Within ML-HSE, a (0001)-oriented InFeSe3 surface (R-3, rhombohedral) (from the bulk band edges) is found to have an ionisation energy of 6.30 eV.
a (11-1)-oriented Mg5TeSe3S surface (P2_1, monoclinic) (from the bulk band edges) was studied in ML-HSE, where its ionisation energy equals 6.57 eV.
Within ML-r²SCAN, a (110)-oriented Li4CO4 surface (Cmc2_1, orthorhombic) (from the bulk band edges) is found to have an ionisation energy of 5.39 eV.
a (0001)-oriented SrSb2O6 surface (P-31m, trigonal) (from the bulk band edges) was studied in ML-HSE, where its ionisation energy equals 6.02 eV.
Within ML-r²SCAN, the (102) surface of LuAlO3 (I4/mcm) (from the bulk band edges) is found to have an ionisation energy of 6.72 eV.
Within ML-HSE, a (01-16)-oriented C14H8PdO5 surface (P3m1, trigonal) (from the bulk band edges) is found to have an ionisation energy of 6.51 eV.
Within ML-HSE, a (100)-oriented C2H2AgN7O4 surface (P2_12_12_1, orthorhombic) (from the bulk band edges) is found to have an ionisation energy of 7.19 eV.
Within ML-HSE, the (01-15) surface of Ba3As14 (R-3m) (from the bulk band edges) is found to have an ionisation energy of 4.74 eV.
a (001)-oriented BeRhF5 surface (C2/c, monoclinic) (from the bulk band edges) was studied in ML-HSE, where its ionisation energy equals 9.32 eV.
a (110)-oriented Fe(NH3)2NH2 surface (C222_1, orthorhombic) (from the bulk band edges) was studied in ML-r²SCAN+rVV10, where its ionisation energy equals 4.04 eV.
Within ML-r²SCAN, the (11-2) surface of Mg3V2O8 (C2/m) (from the bulk band edges) is found to have an ionisation energy of 8.09 eV.
Within ML-HSE, a (010)-oriented HfGeF8 surface (Cmmm, orthorhombic) (from the bulk band edges) is found to have an ionisation energy of 11.87 eV.
The (10-1) surface of NaMgF4 (P21/c) (from the bulk band edges) was studied in ML-r²SCAN+U, where its ionisation energy equals 9.24 eV.
The (130) surface of BaLaAgTe2S (Cmcm) (from the bulk band edges) was studied in ML-HSE, where its ionisation energy equals 4.64 eV.
The (111) surface of SrSn6O13 (P-1) (from the bulk band edges) was studied in ML-HSE, where its ionisation energy equals 8.20 eV.
a (110)-oriented ZnGa4As4Te surface (I-4, tetragonal) (from the bulk band edges) was studied in ML-r²SCAN, where its ionisation energy equals 5.10 eV.
Within ML-r²SCAN, a (11-20)-oriented Bi3AlO6 surface (R-3, rhombohedral) (from the bulk band edges) is found to have an ionisation energy of 4.75 eV.
The (100) surface of CuF2 (P42/mnm) (from the bulk band edges) was studied in ML-r²SCAN, where its ionisation energy equals 7.60 eV.
Within ML-r²SCAN+rVV10, a (116)-oriented Ga2AlAs3 surface (I-4m2, tetragonal) (from the bulk band edges) is found to have an ionisation energy of 5.29 eV.
Within ML-HSE, a (116)-oriented Ba2HfTe2Se2 surface (I4/mmm, tetragonal) (from the bulk band edges) is found to have an ionisation energy of 4.98 eV.
Within ML-HSE, the (110) surface of B4Sb3P (P-43m) (from the bulk band edges) is found to have an ionisation energy of 4.94 eV.
a (211)-oriented CaSiP2 surface (I-42d, tetragonal) (from the bulk band edges) was studied in ML-HSE, where its ionisation energy equals 4.78 eV.
Within ML-r²SCAN+rVV10, a (010)-oriented GaAsS3 surface (Cmc2_1, orthorhombic) (from the bulk band edges) is found to have an ionisation energy of 5.93 eV.
The (001) surface of InAlF4 (P4/mmm) (from the bulk band edges) was studied in ML-HSE, where its ionisation energy equals 5.76 eV.
Within ML-HSE, a (100)-oriented GeO2 surface (Pna2_1, orthorhombic) (from the bulk band edges) is found to have an ionisation energy of 10.02 eV.
a (001)-oriented Cs2ZnCl4 surface (Pnma, orthorhombic) (from the bulk band edges) was studied in ML-r²SCAN+rVV10, where its ionisation energy equals 6.58 eV.
Within ML-r²SCAN, a (110)-oriented Ca3Ta2O8 surface (Cmce, orthorhombic) (from the bulk band edges) is found to have an ionisation energy of 6.44 eV.
a (110)-oriented cubic double perovskite Sr2MgWO6 surface (from the bulk band edges) was studied in ML-r²SCAN, where its ionisation energy equals 6.41 eV.
The (201) surface of MnPtO4 (P21212) (from the bulk band edges) was studied in ML-HSE, where its ionisation energy equals 7.65 eV.
Within ML-HSE, the (110) surface of BaLaMnSnO6 (Cm) (from the bulk band edges) is found to have an ionisation energy of 4.32 eV.
a (111)-oriented KNaZnO2 surface (C2/c, monoclinic) (from the bulk band edges) was studied in ML-r²SCAN+U, where its ionisation energy equals 3.22 eV.
Within ML-r²SCAN, a (010)-oriented YScTe2Se2 surface (P-1, triclinic) (from the bulk band edges) is found to have an ionisation energy of 5.22 eV.